About these data: all values are estimated by a machine-learned model of the named method and are neither calculated nor measured. Some random noise has been added.

Based on ML-predicted r2SCAN+rVV10, the work of separation after relaxation for an interface holding N at a coverage of 0.58 ML between Os(0001) and B-type pentoxide-type Nb2O5(110) (remark: this method failed a lab check: a work of adhesion's change between two substrates) is estimated at 0.8 J/m2.
Next is one Nb atom in an interstitial position with one Sr atom in place of a host Al atom as its nearest neighbour in Al2O3 (C2/m), where ML-predicted HSE06 puts the binding energy (separated minus paired, all defects neutral) at 5.99 eV.
Based on ML-predicted r2SCAN, the segregation energy (dopant energy at the best interface site minus that inside the semiconductor) for substitutional Al on the Si site at the interface of Si(110) with an overlayer of YGe (remark: an idealized interface) is estimated at about -0.5 eV.
The ML-predicted HSE06 data give the pairing energy (isolated neutral defects minus neutral pair, positive if bound) for an interstitial Cu atom and an interstitial Nb atom side by side in InP as 0.4 eV.
Question: For the W(110)/ζ-Fe2N-type V2C(111) junction incorporating 0.54 ML of B (remark: not checked against measurements), what is the work of separation after relaxation in ML-predicted r2SCAN? Answer: about 4.9 J/m2.
For substitutional Al on the Si site placed at the ZrCr2-on-Si(001) interface (remark: an idealized interface), ML-predicted r2SCAN gives the interface segregation energy as about -1.05 eV.
The value we adopt for the ML-predicted r2SCAN work of adhesion (energy per area to part the interface into relaxed surfaces, leaving the impurity where the energy is lower) of the Au(111)-on-Sr-ended SrHfO3(101) (orthorhombic perovskite structure) interface carrying B at a dose of 3.8e14 cm^-2 (remark: not checked against measurements) is about 1.6 J/m².
